Machine-learning estimates, not calculations

Formula & Method & Ideal work of separation (W_sep) [J/m²] \\
\hline
orthorhombic VB(010)/B2 HoRh(110) interface & surrogate r2SCAN+rVV10 & 3.9 \\
orthorhombic Mo2C(010)/tetragonal TiGa3(101) interface & surrogate r2SCAN+rVV10 & 4.1 \\